According to ML-r²SCAN, Mo3Ti/amorphous HfSiO4 (remark: a learned potential made the glass) has an unrelaxed work of separation of 2.07 J/m2.
At the ML-r²SCAN level, crystalline Mo3TaC4 on amorphous Al2O3 with 2 O/nm² between them (remark: a learned potential made the glass) shows an unrelaxed work of separation of 2.34 J/m2.
According to ML-r²SCAN, crystalline RuW on amorphous ZrO2 with 4.5 O/nm² between them (remark: a learned potential made the glass) has an unrelaxed work of separation of 3.00 J/m2.
According to ML-r²SCAN, MgSc/amorphous ZrO2 (remark: a learned potential made the glass) has an unrelaxed work of separation of 3.40 J/m2.
At the ML-r²SCAN level, InMo3/amorphous HfSiO4 (remark: a learned potential made the glass) shows an unrelaxed work of separation of 0.55 J/m2.
According to ML-r²SCAN, Ta3Sb on amorphous HfSiO4 (remark: a learned potential made the glass) has an unrelaxed work of separation of 0.56 J/m2.
At the ML-r²SCAN level, Ni3Pt/amorphous SiO2 (remark: a learned potential made the glass) shows an unrelaxed work of separation of 0.75 J/m2.
At the ML-r²SCAN level, crystalline Ti3Mg/amorphous HfO2 (remark: a learned potential made the glass) shows an unrelaxed work of separation of 3.86 J/m2.
At the ML-r²SCAN level, Ru3Ag/amorphous HfO2, with 7 interfacial O atoms per nm² (remark: a learned potential made the glass) shows an unrelaxed work of separation of 2.27 J/m2.
According to ML-r²SCAN, Ru3Os/amorphous HfO2, with 4.5 interfacial O atoms per nm² (remark: a learned potential made the glass) has an unrelaxed work of separation of 2.14 J/m2.
According to ML-r²SCAN, largely disordered Mg/amorphous Al2O3 (remark: a learned potential made the glass) has an unrelaxed work of separation of 1.93 J/m2.
At the ML-r²SCAN level, crystalline Cr3Mo/amorphous ZrO2 (remark: a learned potential made the glass) shows an unrelaxed work of separation of 3.20 J/m2.
According to ML-r²SCAN, largely disordered RhZr/amorphous ZrO2 (remark: a learned potential made the glass) has an unrelaxed work of separation of 4.19 J/m2.
At the ML-r²SCAN level, In3Ir/amorphous SiO2 (remark: a learned potential made the glass) shows an unrelaxed work of separation of 0.10 J/m2.
According to ML-r²SCAN, Cr3Re/amorphous HfO2 (remark: a learned potential made the glass) has an unrelaxed work of separation of 3.09 J/m2.
According to ML-r²SCAN, AgLa/amorphous ZrO2, with 2 interfacial O atoms per nm² (remark: a learned potential made the glass) has an unrelaxed work of separation of 3.85 J/m2.
At the ML-r²SCAN level, crystalline V3ZrN4 on amorphous Al2O3 (remark: a learned potential made the glass) shows an unrelaxed work of separation of 1.37 J/m2.
At the ML-r²SCAN level, PtCr/amorphous HfO2 (remark: a learned potential made the glass) shows an unrelaxed work of separation of 2.60 J/m2.
At the ML-r²SCAN level, crystalline Ta3Tc on amorphous HfO2 (remark: a learned potential made the glass) shows an unrelaxed work of separation of 3.30 J/m2.
According to ML-r²SCAN, Ti3Y/amorphous SiO2 (remark: a learned potential made the glass) has an unrelaxed work of separation of 3.26 J/m2.
According to ML-r²SCAN, Ni3In on amorphous HfO2 (remark: a learned potential made the glass) has an unrelaxed work of separation of 1.00 J/m2.
According to ML-r²SCAN, GaTi on amorphous HfO2 (remark: a learned potential made the glass) has an unrelaxed work of separation of 2.26 J/m2.
At the ML-r²SCAN level, largely disordered LaRh/amorphous HfO2 (remark: a learned potential made the glass) shows an unrelaxed work of separation of 3.36 J/m2.
According to ML-r²SCAN, crystalline Ti3Ni on amorphous ZrO2 (remark: a learned potential made the glass) has an unrelaxed work of separation of 4.65 J/m2.